Rough figures, taken from calculations and perturbed at random

monoclinic zirconium(IV) oxide [P2$_{1}$/c], complex formed by Sc replacing Zr and Sc replacing Zr by approximate HSE06 → (0/-2) transition level above the valence band 1.16 eV
wurtzite gallium mononitride, complex formed by B replacing Ga and C replacing N by approximate HSE06 (remark: B_Ga–C_N(+3) has rearranged away from the named sites) → (+3/0) transition level above the valence band 0.73 eV
m-hafnium(IV) oxide, complex formed by Sc replacing Hf and Zr replacing Hf by approximate HSE06 → (+1/0) donor level above the valence band 0.04 eV
hafnium(IV) silicate [I4$_{1}$/amd], complex formed by La replacing Hf and La replacing Hf by approximate HSE06 → (-1/-2) double acceptor level above the valence band 0.64 eV
HfZrO4 [Pc], Al on Zr's site next to Ta on Hf's site, an ordered alloy by approximate HSE06 (remark: some electrons of Al_Zr–Ta_Hf(-3) may be the host's own) → (-2/-3) triple acceptor level above the valence band 5.14 eV
hexagonal lanthanum sesquioxide [P-3m1], Sr replacing La by approximate HSE06 → (0/-1) acceptor level above the valence band 0.28 eV
elemental silicon-I, complex formed by Bi at a substitutional site and the Si self-interstitial by approximate HSE06 → (+3/+1) transition level above the valence band 0.58 eV
monoclinic gallium sesquioxide, S replacing O by approximate HSE06 → (+2/0) transition level above the valence band 1.5 eV